Estimated by a model fitted to DFT

gallium nitride, complex formed by interstitial Co and interstitial H (Coᵢ–Hᵢ); surrogate HSE06 (remark: shallow levels aren't counted); transition level ε(3+/2+) measured from the VBM 0.64 eV
ordered Hf₀.₅Zr₀.₅O₂ [Pc, no. 7], complex formed by Hf-site Li and Hf-site Sc (Li(Hf)–Sc(Hf)), an ordered alloy; estimated HSE06; complex binding energy (positive = bound) for Li(Hf) (q = 0) + Sc(Hf) (q = 0) ⇌ (Li(Hf)–Sc(Hf)) (q = 0) 1.03 eV
m-zirconia, complex formed by Zr-site La and an O interstitial (La(Zr)–Oᵢ); ML-HSE06; complex binding energy (positive = bound) for neutral pair from neutral constituents 1.01 eV
ZnTe [F-43m], Cu migration by the interstitial mechanism, zinc-blende, charge 0; ML-estimated r2SCAN; migration barrier 0.32 eV
carbon [Fd3̄m, no. 227], complex formed by a substitutional Ag dopant and a substitutional S dopant (Ag(C)–S(C)); ML-predicted HSE06; complex binding energy (positive = bound) for Ag(C) (q = -1) + S(C) (q = +1) ⇌ (Ag(C)–S(C)) (q = 0) 5.05 eV
alpha-quartz silica [P3₂21, no. 154], complex formed by O-site Ga and O-site I (Ga(O)–I(O)); ML-HSE06 (remark: shallow levels aren't counted); transition level ε(4+/3+) measured from the VBM 0.97 eV
BeO [P63mc], In migration by the interstitial mechanism, wurtzite, charge +3; ML-HSE06; migration barrier 1.7 eV
monoclinic HfO2 [P21/c], Be on Hf's site next to Sr on Hf's site; ML-HSE06 (remark: shallow levels aren't counted); transition level ε(+/0) measured from the VBM 0.54 eV
4H-silicon carbide, complex formed by Si-site Bi and a C interstitial (Bi(Si)–Cᵢ); estimated HSE06 (remark: shallow levels aren't counted); transition level ε(2+/+) measured down from the CBM 2.16 eV
tetragonal SrTiO3 [I4/mcm], As on Ti's site next to Sc on Ti's site; ML-predicted HSE06; complex binding energy (positive = bound) for Fermi level at the conduction band minimum -0.1 eV
hafnium silicate [I4₁/amd, no. 141], complex formed by Si-site In and a Si vacancy defect (In(Si)–Vac(Si)); ML-estimated HSE06; complex binding energy (positive = bound) for In(Si) (q = +1) + Vac(Si) (q = 0) ⇌ (In(Si)–Vac(Si)) (q = +1) 1.75 eV
monoclinic gallium oxide, complex formed by Ga-site Ge and Ga-site La (Ge(Ga)–La(Ga)); surrogate HSE06; complex binding energy (positive = bound) for Fermi level at the conduction band minimum 0.09 eV
aluminum nitride, complex formed by N-site Cl and Al-site Nb (Cl(N)–Nb(Al)); ML-HSE06; complex binding energy (positive = bound) for Fermi level at the valence band maximum -1.77 eV
corundum (alumina), complex formed by Al-site Y and Al-site Zr (Y(Al)–Zr(Al)); estimated HSE06 (remark: shallow levels aren't counted); transition level ε(+/0) measured down from the CBM 2.15 eV
hexagonal La2O3 [P-3m1], Ga on La's site next to interstitial Li; ML-HSE06; complex binding energy (positive = bound) for Ga(La) (q = +1) + Liᵢ (q = +1) ⇌ (Ga(La)–Liᵢ) (q = +2) 0.42 eV
c-boron nitride, complex formed by B-site Hf and interstitial Fe (Hf(B)–Feᵢ); ML-estimated HSE06; complex binding energy (positive = bound) for Hf(B) (q = +1) + Feᵢ (q = 0) ⇌ (Hf(B)–Feᵢ) (q = +1) 0.96 eV